Estimates, from a fitted model

Columns: ML-estimated energy gap [electron volts]; ML-estimated formation enthalpy [eV per atom]
CdGeSe4Ag2 | 1.4 -0.35
CaAl2Te0.2S3.8 | 4.2 -1.64
Ga3AlZrS7 (P63) | 2.4 -1.24
BeCrCuO5 | 1.7 -1.80
SnAl3.8In0.2Se7 (Pc) | 2.9 -0.93
GeS0.51Se0.49 | 1.3 -0.33
Zr2.4Ti0.6WN6 | 1.7 -1.30
CuAl0.66Ga0.34Te2 | 1.6 -0.42